Learned estimates of DFT results for real and hypothetical materials (not first-principles results)

When PbS3O10 (space group Pbcn) is calculated with ML-DFT (r2SCAN), the vibrational free energy (600 K) is -26 meV/atom.

We ran ML-DFT (r2SCAN) on FeCu3Si6Mo6 (space group P6_3/mcm) and found that its Young's modulus is 296 GPa.